Machine-learning estimates, not calculations

Task: estimate the estimated r2SCAN+rVV10 result for Fm-3m Pt(110) on I-42d MgGeP2(100) (remark: this method failed a lab check: work of separation).
Answer: separation work 3.5 J m⁻²

Q: What does estimated r2SCAN+rVV10 give for γ′-Cu3Al(100)/B2 VTc(110)?
A: The separation work is 4 J m⁻².

Task: estimate the estimated r2SCAN+rVV10 result for hexagonal AuSn(10-10)/orthorhombic SrRuO3(010).
Answer: separation work 1.4 J m⁻²

Task: estimate the estimated r2SCAN+rVV10 result for rhombohedral Ti2O3(0001)/C49 ZrSi2(010).
Answer: separation work 2.5 J m⁻²

Task: estimate the estimated r2SCAN+rVV10 result for trigonal MgBr2(0001)/monoclinic LaNbO4(22-1).
Answer: separation work 0.5 J m⁻²

Task: estimate the estimated r2SCAN+rVV10 result for tetragonal Ta5Si3(110)/cubic InP(110) (remark: this method failed a lab check: work of separation).
Answer: separation work 2.7 J m⁻²

Q: What does estimated r2SCAN+rVV10 give for fcc Ag(100)/monoclinic Sr2Ru3O10(10-1)?
A: The separation work is 1.4 J m⁻².

Task: estimate the estimated r2SCAN+rVV10 result for CsCl-type HoHg(111)/fcc Ag(111).
Answer: separation work 2 J m⁻²

Q: What does estimated r2SCAN+rVV10 give for P4/mmm NbIr(101) on P4/mmm MnPt(110)?
A: The separation work is 4.1 J m⁻².

Q: What does estimated r2SCAN+rVV10 give for Pm-3m SrTl(100) on R-3m CuGaO2(01-12) (remark: this method failed a lab check: work of separation)?
A: The separation work is 1.2 J m⁻².

Task: estimate the estimated r2SCAN+rVV10 result for hcp Os(0001)/tetragonal Ca4As2O(101) (remark: this method failed a lab check: work of separation).
Answer: separation work 1.8 J m⁻²

Task: estimate the estimated r2SCAN+rVV10 result for rutile RuO2(100)/C49 ZrSi2(001).
Answer: separation work 3.6 J m⁻²

Task: estimate the estimated r2SCAN+rVV10 result for Fm-3m LuS(100) on I41/amd Sn(101).
Answer: separation work 1.3 J m⁻²

Q: What does estimated r2SCAN+rVV10 give for hexagonal MgB2(10-10)/cubic CsAu(110) (remark: this method failed a lab check: work of separation)?
A: The separation work is 1.2 J m⁻².

Task: estimate the estimated r2SCAN+rVV10 result for cubic NiAl(110)/tetragonal W5Si3(110).
Answer: separation work 3.7 J m⁻²

Task: estimate the estimated r2SCAN+rVV10 result for cubic LaS(100)/tetragonal HfO2(001) (remark: this method failed a lab check: work of separation).
Answer: separation work 1.1 J m⁻²